1. amorphous Ga5Si5Se90: ML-hybrid DFT (HSE06) (remark: a learned potential made the glass) predicted Eg (without band tails) 2.14 eV
2. a-SiO2-SrO-Al2O3-La2O3 (26.6 mol% SrO, 11.6 mol% Al2O3 and 4 mol% La2O3, balance SiO2): ML-DFT (r2SCAN) (remark: a learned potential made the glass) predicted bandgap with tail states 4.39 eV